{"compound": "amorphous nickel-boron-phosphorus (82 at.% Ni, 13 at.% B and 5 at.% P)", "method": "ML-DFT (r2SCAN)", "remark": "a learned potential made the glass; the modulus is about 15% above a fully relaxed glass's", "elastic modulus [GPa]": 125}
{"compound": "amorphous Hf93Ti7 oxynitride with 65% N", "method": "ML-r²SCAN+rVV10", "remark": "a learned potential made the glass", "elastic modulus [GPa]": 169}
{"compound": "melt-quenched amorphous La17Ti11.3Al9.4O62.3", "method": "ML-r²SCAN+rVV10", "remark": "a learned potential made the glass", "elastic modulus [GPa]": 96}
{"compound": "amorphous Si73Ba21Fe6 oxide", "method": "ML-r²SCAN+rVV10", "remark": "a learned potential made the glass", "elastic modulus [GPa]": 56}
{"compound": "melt-quenched amorphous Nb21.2Si8.6O70.2", "method": "ML-r²SCAN+rVV10", "remark": "a learned potential made the glass", "elastic modulus [GPa]": 60}
{"compound": "amorphous Zn68Hf32 oxide", "method": "ML-r²SCAN+rVV10", "remark": "a learned potential made the glass", "elastic modulus [GPa]": 106}
{"compound": "melt-quenched amorphous germanium-tellurium-selenium (51 at.% Ge, 34 at.% Te and 15 at.% Se)", "method": "ML-r²SCAN+rVV10", "remark": "a learned potential made the glass", "elastic modulus [GPa]": 30.7}
{"compound": "melt-quenched amorphous Zn42.7Sn2.9Al2.4O52", "method": "ML-r²SCAN+rVV10", "remark": "a learned potential made the glass", "elastic modulus [GPa]": 95}